Surrogate-model predictions

## Pm-3m Pd3Sn(100) on P-3m1 MgBr2(0001)
surrogate r2SCAN+rVV10 results
remark: this method failed a lab check: work of separation
W_sep: 0.51 J m⁻²

## cubic Cs2SnCl6(111) covered by cubic ThN(100)
surrogate r2SCAN+rVV10 results
remark: this method failed a lab check: work of separation
W_sep: 1.94 J m⁻²

## cubic RuSe2(100) covered by cubic HoTl(100)
surrogate r2SCAN+rVV10 results
remark: this method failed a lab check: work of separation
W_sep: 3 J m⁻²

## P6/mmm YGa2(0001) on Fm-3m NdSe(100)
surrogate r2SCAN+rVV10 results
W_sep: 1.56 J m⁻²

## orthorhombic SrCaSi(101) covered by orthorhombic CoB(001)
surrogate r2SCAN+rVV10 results
remark: this method failed a lab check: work of separation
W_sep: 2.65 J m⁻²

## cubic BaZrO3(110) covered by cubic PtP2(110)
surrogate r2SCAN+rVV10 results
W_sep: 1.43 J m⁻²

## γ-Sr2GeSe4(010) covered by t-ZrO2(001)
surrogate r2SCAN+rVV10 results
W_sep: 0.72 J m⁻²

## orthorhombic BiInO3(110) covered by cubic IrP3(100)
surrogate r2SCAN+rVV10 results
W_sep: 1.4 J m⁻²

## antifluorite K2Te(110) covered by C15 PrPt2(110)
surrogate r2SCAN+rVV10 results
remark: this method failed a lab check: work of separation
W_sep: 0.96 J m⁻²

## polar orthorhombic ZrO2(100) covered by cubic LaPb3(100)
surrogate r2SCAN+rVV10 results
remark: this method failed a lab check: work of separation
W_sep: 1.31 J m⁻²

## hexagonal MoN(10-10) covered by CuAu-type NbIr(101)
surrogate r2SCAN+rVV10 results
W_sep: 4.03 J m⁻²

## Ca(111) on KCl(110) (rock salt structure)
surrogate r2SCAN+rVV10 results
remark: this method failed a lab check: a work of adhesion's change between two substrates
W_sep: 0.47 J m⁻²

## ilmenite-type CaSnO3(01-12) covered by face-centered cubic Pt(110)
surrogate r2SCAN+rVV10 results
remark: this method failed a lab check: work of separation
W_sep: 1.64 J m⁻²

## cubic Laves phase NdMg2(100) covered by γ-Ni(111)
surrogate r2SCAN+rVV10 results
W_sep: 3.08 J m⁻²

## B2 TmTl(111) covered by face-centered cubic Rh(111)
surrogate r2SCAN+rVV10 results
W_sep: 3.63 J m⁻²

## monoclinic Pt3Si(10-1) covered by cubic V3Si(100)
surrogate r2SCAN+rVV10 results
W_sep: 4.55 J m⁻²

## P63/mmc Ti3AlC2(0001) on P63/mmc V2GaC(0001)
surrogate r2SCAN+rVV10 results
W_sep: 4.7 J m⁻²

## rutile-type IrO2(110) covered by cubic TiRu(110)
surrogate r2SCAN+rVV10 results
W_sep: 4.94 J m⁻²

## hexagonal Ru(10-11) covered by cementite-type Cr3C(011)
surrogate r2SCAN+rVV10 results
W_sep: 5.8 J m⁻²

## orthorhombic Gd3NbO7(010) covered by tetragonal Ba3SiO5(001)
surrogate r2SCAN+rVV10 results
W_sep: 1.69 J m⁻²

## cubic perovskite KMgH3(110) covered by tetragonal Ti5Se4(100)
surrogate r2SCAN+rVV10 results
remark: this method failed a lab check: work of separation
W_sep: 0.78 J m⁻²

## trigonal La2O3(0001) covered by orthorhombic Cu3Ge(100)
surrogate r2SCAN+rVV10 results
remark: this method failed a lab check: work of separation
W_sep: 0.74 J m⁻²

## tetragonal LuPO4(100) covered by hexagonal Hf3Al3C5(0001)
surrogate r2SCAN+rVV10 results
remark: this method failed a lab check: work of separation
W_sep: 1.66 J m⁻²

## trigonal BaMg2Bi2(0001) covered by B1 NaH(100)
surrogate r2SCAN+rVV10 results
W_sep: 0.51 J m⁻²